Learned estimates of DFT results for real and hypothetical materials:

Calculations on PdAg24Sn7(013) surface in Imm2 with ML-r2SCAN yield a vacuum work function of 4.4 eV.
With ML-HSEsol, we obtain for HLu3Cl3 in P4/mmm (remark: without LO-TO splitting) a highest-frequency Γ mode without LO–TO splitting of 957 cm⁻¹.
With ML-r2SCAN, we obtain for LaRh(100) surface in Pm-3m a vacuum work function of 3.5 eV.
Calculations on the Ni2B/4H-SiC(000-1) contact with ML-r2SCAN yield an interface energy of 1.7 J/m².
With ML-r²SCAN+rVV10, we obtain for In2Sb3SiS2 in P3m1 a shear modulus of 15 GPa.
With ML-PBEsol, we obtain for Li6Mg2O in Fm-3m an E_form of -0.6 eV per atom.
With ML-r²SCAN+rVV10, we obtain for Cs2GeSb2Se6 in P-3 a conduction-band effective mass of 0.5 mₑ.
Calculations on amorphous Zr47Ge29Nb14Sn10 oxide with ML-r²SCAN+rVV10 (remark: a learned potential made the glass) yield a dens. of 5.1 g/cm^3.
Calculations on an amorphous Mg0.8Hf0.2O1.2/GaN stack with ML-r²SCAN with hybrid band edges (remark: a learned potential made the glass; this method failed a lab check) yield an electron injection barrier of 1.2 eV.
With ML-r²SCAN with HSE06 band edges, we obtain for LaZn5 on c-BN(001) (remark: this method failed a lab check) a ΦBn of 3.3 eV.
Calculations on the As(01-12)–1L-GeSe interface with ML-r²SCAN+rVV10 with HSE06 band edges (remark: this method failed a lab check) yield a ΦBn of 1.2 eV.
Calculations on Ti2Cr3Ge in P63/mmc with ML-r²SCAN, quasi-harmonic to first order yield a r²SCAN orientation-averaged coefficient of linear thermal expansion at 300 K of 8 10⁻⁶/K.
Calculations on the ScRh/Si(111) contact with ML-r2SCAN yield an interface energy of 0.2 J/m².
Calculations on Ra8Sc2Mn2Se2S11 in P213 with ML-r2SCAN yield a r2SCAN electronic dielectric constant of 5.0.
With ML-r²SCAN+rVV10, we obtain for Im-3 IrSb3(110) on F-43m InSb(110) (remark: this method failed a lab check) an interface separation energy of 1.4 J/m².
Calculations on Ir4SeMn3 in Cmmm with ML-r2SCAN yield a Drude plasma frequency calculated with r2SCAN of 3.2 eV.